Q: What does ML-r2SCAN+rVV10 give for the TaNi2Zr2 homobilayer (remark: this method failed a lab check)?
A: The work of separation is 0.39 J/m².

Q: What does ML-r2SCAN+rVV10 give for bilayer Hf5P2S4 (remark: this method failed a lab check)?
A: The work of separation is 0.39 J/m².

Q: What does ML-r2SCAN+rVV10 give for the GeP2S6 homobilayer (remark: this method failed a lab check)?
A: The work of separation is 0.26 J/m².

Q: What does ML-r2SCAN+rVV10 give for bilayer Sn2Cr2S5 (remark: this method failed a lab check)?
A: The work of separation is 0.38 J/m².

Task: estimate the ML-r2SCAN+rVV10 result for the LuTe3 homobilayer (remark: this method failed a lab check).
Answer: work of separation 0.39 J/m²

Task: estimate the ML-r2SCAN+rVV10 result for the ThLaTe6 homobilayer (remark: this method failed a lab check).
Answer: work of separation 0.36 J/m²

Q: What does ML-r2SCAN+rVV10 give for the CuTe2Cl homobilayer (remark: this method failed a lab check)?
A: The work of separation is 0.33 J/m².

Task: estimate the ML-r2SCAN+rVV10 result for the 1T-CoS2 homobilayer (remark: this method failed a lab check).
Answer: work of separation 0.70 J/m²